Predictions of a model fitted to DFT (not first-principles results):

With ML-r2SCAN, we obtain for MnZn7Ga7WAu8 (space group C2/m) a reflectance (450 nm) of 63 %.
Calculations on Cd4CuAg2Au (space group Fm-3m) with ML-r2SCAN yield a reflectance (450 nm) of 74 %.
With ML-r2SCAN, we obtain for Co3P3Ir5Pd2Ru (space group P-4m2) a reflectance (450 nm) of 56 %.
Calculations on Ni4Sc5Si6 (space group No. 71) with ML-r2SCAN yield a reflectance (450 nm) of 47 %.
With ML-r2SCAN, we obtain for kappa-phase Mo4Hf9P a reflectance (450 nm) of 55 %.
With ML-r2SCAN, we obtain for VMnSi (space group No. 189) a reflectance (450 nm) of 51 %.
With ML-r2SCAN, we obtain for GaMgPbF2 (space group No. 107) a reflectance (450 nm) of 54 %.
Calculations on Ru2GeSb (space group P63/mmc) with ML-r2SCAN yield a reflectance (450 nm) of 43 %.
Calculations on Pt8Na (space group No. 164) with ML-r2SCAN yield a reflectance (450 nm) of 68 %.
With ML-r2SCAN, we obtain for Ta3AuN2 (space group P63/mmc) a reflectance (450 nm) of 59 %.
Calculations on Pt2PdAlCa (space group No. 119) with ML-r2SCAN yield a reflectance (450 nm) of 52 %.
Calculations on AlCoSc2N (space group No. 123) with ML-r2SCAN yield a reflectance (450 nm) of 47 %.